Mn₈O₂₉Sr₁₆ (P1)
functional: ML-hybrid DFT (HSE06)
estimated band gap: 2.79 eV

AsInSe₂Ta₂(0001) slab (P-6m2)
functional: ML-r²SCAN+rVV10
surface energy: 0.35 J/m²

Hf₃P₂Zr₂ (C2/m)
functional: ML-DFT (r2SCAN)
bulk modulus: 135 GPa

amorphous Ni70Ti15Mo15
functional: ML-DFT (r2SCAN)
remark: a learned potential made the glass
density: 8.58 g/cm³

Cu₃LaS₃ (R-3)
functional: ML-r²SCAN+D4
bulk modulus: 78 GPa

Br₂I₄K₂Tc (C2/m)
functional: ML-r²SCAN+rVV10
formation energy: -1.03 eV per atom

F₆LiNb (Fm-3m)
functional: ML-DFT (r2SCAN)
bulk modulus: 32.0 GPa

Sr4GaSn2H3 (I-42d)
functional: ML-r²SCAN+rVV10
mean lattice thermal conductivity with one isotope of each element at 300 K by the Boltzmann equation in r2SCAN: 2.07 W/(m K)

Ti-terminated pentatitanium trisilicide (10−11)/antimony(0001) interface
functional: ML-r²SCAN+rVV10
remark: this method failed a lab check
work of separation: 2.02 J/m²

O₇SeWZn₂ (P2₁)
functional: ML-DFT (r2SCAN)
hole mass: 6.5 m_e

BaLaTlZn (F-43m)
functional: ML-DFT (r2SCAN)
estimated band gap: 0.00 eV

Ge₂InLa (Amm2)
functional: an ML model of the bands' velocities (r²SCAN, with PBEsol's spin-orbit correction)
plasma energy in r2SCAN: 3.75 eV

cubic strontium zirconate (100)/rhombohedral cesium dichloroiodide (01-12) stack
functional: ML-r²SCAN+rVV10
remark: this method failed a lab check
work of separation: 0.40 J/m²

Br₁₂Ca₃Gd₄Sr₉ (C2)
functional: ML-hybrid DFT (HSE06)
estimated band gap: 0.21 eV

amorphous N94Ta6 oxide
functional: ML-r²SCAN+rVV10
remark: a learned potential made the glass
Young's modulus: 39.2 GPa

Ni₂P₂Sr (I4/mmm), migration of the Sr interstitial, path: the easiest
functional: ML-r²SCAN on a learned potential's paths
migration barrier: 0.61 eV

largely disordered La on amorphous Al2O3
functional: ML-DFT (r2SCAN)
remark: a learned potential made the glass; this method failed a lab check
effective work function: 3.36 eV

78.6B₂O₃–21.4SiO₂ glass (mol%)
functional: ML-r²SCAN+rVV10
remark: a learned potential made the glass
Young's modulus: 32.0 GPa

MgN₂Si(110) slab (Pna2₁), from the bulk band edges
functional: ML-hybrid DFT (HSE06)
ionization potential: 5.96 eV

Zr-terminated zirconium tin carbide (0001)/CuAu(101) interface
functional: ML-r²SCAN+rVV10
remark: this method failed a lab check
work of separation: 3.95 J/m²

GaSb₆Zr₁₀ (P-31m)
functional: ML-DFT (r2SCAN)
formation energy: -0.83 eV per atom

amorphous W74Ni10B8Ga8
functional: ML-DFT (r2SCAN)
remark: a learned potential made the glass; the modulus is about 15% above a fully relaxed glass's
Young's modulus: 214 GPa

AcBi₄K₂S₁₁ (C2/m)
functional: ML-hybrid DFT (HSE06)
estimated band gap: 1.69 eV

Li4Co3CrO8 (R-3m), at 300 K
functional: ML-r²SCAN+U
isotopically pure lattice thermal conductivity: 17.6 W/(m K)